Machine-learning estimates, not calculations

monoclinic Pt$_6$Si$_5$(001) grown on cubic Nb$_3$Ge(111) by surrogate r²SCAN+rVV10 -> work per unit area to separate the interface into two free surfaces 4.31 J/m2
hexagonal Ru(0001) grown on hexagonal CuAlO$_2$(11$\bar{2}$0) by surrogate r²SCAN+rVV10 (remark: this method failed a lab check: work of separation) -> work per unit area to separate the interface into two free surfaces 1.84 J/m2
trigonal Ag$_2$F(10$\bar{1}$0) grown on body-centered cubic W(111) by surrogate r²SCAN+rVV10 -> work per unit area to separate the interface into two free surfaces 2.96 J/m2
hexagonal MoP(10$\bar{1}$1) grown on SiO$_2$(101) (I$\bar{4}$2d) by surrogate r²SCAN+rVV10 (remark: this method failed a lab check: work of separation) -> work per unit area to separate the interface into two free surfaces 2.17 J/m2
P63/mmc Tc(10-10) on P213 CoSi(110) by surrogate r²SCAN+rVV10 -> work per unit area to separate the interface into two free surfaces 4.27 J/m2
hexagonal Mg(10$\bar{1}$1) grown on cubic PbSe(110) by surrogate r²SCAN+rVV10 (remark: this method failed a lab check: work of separation) -> work per unit area to separate the interface into two free surfaces 0.9 J/m2
orthorhombic SrSn(010) grown on orthorhombic K$_2$PtS$_2$(001) by surrogate r²SCAN+rVV10 (remark: this method failed a lab check: work of separation) -> work per unit area to separate the interface into two free surfaces 0.41 J/m2
hexagonal Ru(10$\bar{1}$1) grown on hexagonal Nb$_5$N$_6$(0001) by surrogate r²SCAN+rVV10 -> work per unit area to separate the interface into two free surfaces 2.84 J/m2
tetragonal NbAs(101) grown on hexagonal Zr(10$\bar{1}$0) by surrogate r²SCAN+rVV10 -> work per unit area to separate the interface into two free surfaces 3.66 J/m2
interface between La(001) and MgTiO$_3$(0001) (ilmenite structure) by surrogate r²SCAN+rVV10 (remark: this method failed a lab check: a work of adhesion's change between two substrates) -> reversible work per unit area to separate the interface into two free surfaces 1.41 J/m2
hexagonal Mg(10$\bar{1}$0) grown on cubic ZrN(100) by surrogate r²SCAN+rVV10 -> work per unit area to separate the interface into two free surfaces 1.39 J/m2
trigonal Ti$_3$O(10$\bar{1}$0) grown on B35 CoSn(0001) by surrogate r²SCAN+rVV10 -> work per unit area to separate the interface into two free surfaces 3.89 J/m2
trigonal Te(10$\bar{1}$0) grown on tetragonal LaOF(001) by surrogate r²SCAN+rVV10 -> work per unit area to separate the interface into two free surfaces 0.3 J/m2
orthorhombic PtO$_2$(010) grown on rhombohedral IrF$_3$(10$\bar{1}$1) by surrogate r²SCAN+rVV10 -> work per unit area to separate the interface into two free surfaces 1.28 J/m2
cubic CoGa(110) grown on β-Ta$_2$N(10$\bar{1}$0) by surrogate r²SCAN+rVV10 -> work per unit area to separate the interface into two free surfaces 3.42 J/m2
Im-3m Na(110) on Cmcm Gd3NbO7(111) by surrogate r²SCAN+rVV10 (remark: this method failed a lab check: work of separation) -> work per unit area to separate the interface into two free surfaces 1.16 J/m2